Throughout this document, values are a machine-learned model's estimates of what the named functional would produce, not calculations or measurements. Some random noise has been added.

In this work, the complex binding energy (neutral defects, isolated defects minus complex) for the Ni_Ge-Mn_i complex in zinc-blende SiGe (an ordered alloy) at the estimated HSE06 level is about 1.95 eV.
According to estimated HSE06, the interstitial trapping energy for Ag at an interstitial site attached to a dopant-vacancy complex of composition C2V in diamond cubic silicon (Fd-3m, #227) (remark: all defects neutral) equals 4.7 eV.
With estimated HSE06, the E_b (positive = bound) for neutral defects for Ag on Si's site next to Sb on Ge's site in zinc-blende SiGe (F-43m, an ordered alloy) is 1.6 eV.
Property: sequential binding energy (energy with which the preformed neutral cluster holds one further neutral interstitial); system: an interstitial Co atom trapped by a cluster of one Be substituted next to a vacancy in diamond-cubic Ge (Fd-3m); estimated HSE06 value: 3.1 eV.
